# Predictions of a model fitted to DFT for known or invented materials

## Tl₂SeI₂Br₄ (#87)
ML-r²SCAN+rVV10 results
density: 5.93 g/cm³

## AuPdLaCa (#38)
ML-r2SCAN results
highest plasma frequency: 4.44 eV